Estimates for ideal, clean interfaces

P4/mmm MnIr(112) on R-3m Sb(0001) by ML-estimated r²SCAN+rVV10 => work per unit area to separate the interface into two free surfaces 2.14 J m⁻²
Ni$_{3}$C (01-12) (R-3c)/CaAg (010) (Cmcm) stack by ML-estimated r²SCAN+rVV10 => work per unit area to separate the interface into two free surfaces 2.92 J m⁻²
CdSnP$_{2}$ (110) (I-42d)/CdS (110) (F-43m) stack by ML-estimated r²SCAN+rVV10 => work per unit area to separate the interface into two free surfaces 1.3 J m⁻²
P42/mnm MoO2(001) on Pnma MgB4(001) by ML-estimated r²SCAN+rVV10 (remark: this method failed a lab check: work of separation) => work per unit area to separate the interface into two free surfaces 2.28 J m⁻²
In (001) (I4/mmm)/MgSiN$_{2}$ (100) (Pna2$_{1}$) stack by ML-estimated r²SCAN+rVV10 (remark: this method failed a lab check: work of separation) => work per unit area to separate the interface into two free surfaces 1.13 J m⁻²
Co (111) (Fm-3m)/Ba$_{3}$In$_{2}$O$_{6}$ (001) (I4/mmm) stack by ML-estimated r²SCAN+rVV10 (remark: this method failed a lab check: work of separation) => work per unit area to separate the interface into two free surfaces 0.94 J m⁻²
Pm-3m YPt3(111) on P-4m2 AlGaAs2(100) [zincblende (110)] by ML-estimated r²SCAN+rVV10 (remark: this method failed a lab check: work of separation) => work per unit area to separate the interface into two free surfaces 2.18 J m⁻²
PdTe (0001) (P6$_{3}$/mmc)/HoHg (100) (Pm-3m) stack by ML-estimated r²SCAN+rVV10 => work per unit area to separate the interface into two free surfaces 3.15 J m⁻²
HfN (100) (Fm-3m)/SrTl (100) (Pm-3m) stack by ML-estimated r²SCAN+rVV10 => work per unit area to separate the interface into two free surfaces 1.42 J m⁻²
YPt$_{2}$ (110) (Fd-3m)/TiB$_{2}$ (0001) (P6/mmm) stack by ML-estimated r²SCAN+rVV10 => work per unit area to separate the interface into two free surfaces 4.98 J m⁻²
KCl (100) (Fm-3m)/KN$_{3}$ (001) (I4/mcm) stack by ML-estimated r²SCAN+rVV10 => work per unit area to separate the interface into two free surfaces 0.26 J m⁻²
R-3m RbDyS2(11-20) on Fm-3m RbF(100) by ML-estimated r²SCAN+rVV10 => work per unit area to separate the interface into two free surfaces 0.49 J m⁻²
Li$_{3}$P (10-10) (P6$_{3}$/mmc)/Bi$_{2}$Se$_{3}$ (0001) (R-3m) stack by ML-estimated r²SCAN+rVV10 => work per unit area to separate the interface into two free surfaces 0.38 J m⁻²
YIr$_{2}$ (110) (Fd-3m)/NbB$_{2}$ (10-11) (P6/mmm) stack by ML-estimated r²SCAN+rVV10 => work per unit area to separate the interface into two free surfaces 3.82 J m⁻²
RbDyO$_{2}$ (0001) (R-3m)/La$_{2}$O$_{3}$ (01-11) (P-3m1) stack by ML-estimated r²SCAN+rVV10 => work per unit area to separate the interface into two free surfaces 0.21 J m⁻²
CoSi$_{2}$ (111) (Fm-3m)/WSi$_{2}$ (001) (I4/mmm) stack by ML-estimated r²SCAN+rVV10 => work per unit area to separate the interface into two free surfaces 3.15 J m⁻²
TmTl (111) (Pm-3m)/LaZn$_{5}$ (11-21) (P6/mmm) stack by ML-estimated r²SCAN+rVV10 => work per unit area to separate the interface into two free surfaces 2.14 J m⁻²
Zn (10-10) (P6$_{3}$/mmc)/Ni$_{2}$Si (001) (Pnma) stack by ML-estimated r²SCAN+rVV10 => work per unit area to separate the interface into two free surfaces 3 J m⁻²
In (110) (I4/mmm)/Mg$_{2}$Si (110) (Fm-3m) stack by ML-estimated r²SCAN+rVV10 (remark: this method failed a lab check: work of separation) => work per unit area to separate the interface into two free surfaces 0.99 J m⁻²
DyCl$_{3}$ (001) (Cmcm)/GaGeTe (0001) (R-3m) stack by ML-estimated r²SCAN+rVV10 => work per unit area to separate the interface into two free surfaces 0.14 J m⁻²
NdSe (100) (Fm-3m)/Ba$_{3}$MgNb$_{2}$O$_{9}$ (01-11) (P-3m1) stack by ML-estimated r²SCAN+rVV10 (remark: this method failed a lab check: work of separation) => work per unit area to separate the interface into two free surfaces 2.11 J m⁻²
I4/mcm CoSn2(110) on Pm-3m ScPt(110) by ML-estimated r²SCAN+rVV10 => work per unit area to separate the interface into two free surfaces 2.26 J m⁻²
I-42d ZnCN2(110) on Cmc21 K2Se3(110) by ML-estimated r²SCAN+rVV10 => work per unit area to separate the interface into two free surfaces 0.44 J m⁻²
I4/mmm Y2BiO2(101) on P-62m TaN(11-20) by ML-estimated r²SCAN+rVV10 => work per unit area to separate the interface into two free surfaces 1.4 J m⁻²
CuPd (110) on B-type pentoxide-type Nb$_{2}$O$_{5}$ (100) by ML-estimated r²SCAN+rVV10 (remark: this method failed a lab check: a work of adhesion's change between two substrates) => reversible work per unit area to separate the interface into two free surfaces 1.08 J m⁻²
IrSi (011) (Pnma)/Pd$_{3}$S (001) (Cmcm) stack by ML-estimated r²SCAN+rVV10 => work per unit area to separate the interface into two free surfaces 2.68 J m⁻²
InP (100) (F-43m)/ZnGa$_{2}$O$_{4}$ (100) (Fd-3m) stack by ML-estimated r²SCAN+rVV10 => work per unit area to separate the interface into two free surfaces 2.29 J m⁻²
NbIr$_{3}$ (111) (Pm-3m)/CdAs$_{2}$ (110) (I4$_{1}$22) stack by ML-estimated r²SCAN+rVV10 (remark: this method failed a lab check: work of separation) => work per unit area to separate the interface into two free surfaces 2.54 J m⁻²
Fddd TiGe2(111) on Pm-3m BaSnO3(100) by ML-estimated r²SCAN+rVV10 (remark: this method failed a lab check: work of separation) => work per unit area to separate the interface into two free surfaces 1.32 J m⁻²
SnF$_{3}$ (100) (Fm-3m)/Te (10-10) (P3$_{1}$21) stack by ML-estimated r²SCAN+rVV10 => work per unit area to separate the interface into two free surfaces 0.21 J m⁻²
Nb$_{2}$GaC (0001) (P6$_{3}$/mmc)/YFeO$_{3}$ (110) (Pnma) stack by ML-estimated r²SCAN+rVV10 (remark: this method failed a lab check: work of separation) => work per unit area to separate the interface into two free surfaces 3.18 J m⁻²
Hf (0001) (P6$_{3}$/mmc)/Ag$_{2}$ZnSnS$_{4}$ (001) (I-42m) stack by ML-estimated r²SCAN+rVV10 (remark: this method failed a lab check: work of separation) => work per unit area to separate the interface into two free surfaces 3.17 J m⁻²